Estimates only: a machine-learned model predicted what each named method would give, and no value below is a calculation or measurement. Some random noise has been added.

At the ML-estimated r2SCAN level, the energy of segregation (dopant at the optimal interface site minus dopant in the semiconductor) for a single Mn interstitial at the buried interface of TaGe2 (CrSi2 type)-covered Si (110) (remark: an idealized interface) is -2.3 eV.
The ML-estimated r2SCAN value of the work of separation after relaxation for the CuZn (110)/La2O3 (0001) (A-type sesquioxide structure) junction incorporating 1.2e15 atoms/cm² of Mn (remark: not checked against measurements) is 1.8 J m-2.
Note on one Mn atom in an interstitial position at the plane of contact between Mo and Si (110) (remark: an idealized interface): segregation energy (energy change on moving the dopant from inside the semiconductor to its most stable interface site) with ML-estimated r2SCAN is -2.34 eV.
The ML-estimated HSE06 Eb (positive means attraction) for neutral defects for the nitrogen-selenium pair (N(O)–Se(O)) in monoclinic ordered Hf0.5Zr0.5O2 (Pc, an ordered alloy) is about 0.7 eV.
The ML-estimated r2SCAN work of separation (relaxed separated slabs minus the joined interface, per unit area, with the impurity on its preferred side) for the Ag (001)/W2C (111) (ζ-Fe2N structure) junction incorporating N impurities at 9.2e14 cm⁻² (remark: not checked against measurements) is 0.9 J m-2.
The table lists the ML-estimated HSE06 pairing energy (> 0 is attractive) for neutral defects for Ni on Hf's site next to interstitial Fe in monoclinic HfO2 (P21/c) as 5.5 eV.
The value we adopt for the ML-estimated HSE06 complex binding energy for neutral pair from neutral constituents (> 0 is attractive) of a defect pair of interstitial copper and substitutional bromine in diamond-cubic germanium is 1.7 eV.
Evaluating the Eb (neutral defects, isolated defects minus complex) for the complex formed by interstitial Hf and interstitial W in zinc-blende Si₀.₅Ge₀.₅ (ordered alloy phase) with ML-estimated HSE06 gives about 1.1 eV.
Next is LiF (001) (rock salt structure) coated with Sn (100), with Cl at a coverage of 0.62 ML at the boundary (remark: this method failed a lab check: a work of adhesion's change between two substrates), where ML-estimated r²SCAN+rVV10 puts the work of separation at 0.46 J m-2.
Method: ML-estimated r2SCAN; property: work of separation; structure: the Os (0001)/B-terminated ScB2 (0001) (aluminium diboride structure) boundary decorated with S at a coverage of 0.22 ML (remark: not checked against measurements); value: 1.42 J m-2.
The segregation energy per atom (most stable interface position minus a position inside the semiconductor) for substitutional N in the interfacial region of Zr5Ge3 (Mn5Si3 type)/Si (001) (remark: an idealized interface), according to ML-estimated r2SCAN, is -3.1 eV.
With exchange and correlation described by ML-estimated r2SCAN, the interface segregation energy (lowest-energy interface site minus semiconductor bulk site) for the S interstitial where Hf5Ge3 meets Si (111) (remark: an idealized interface) is about -3.08 eV.
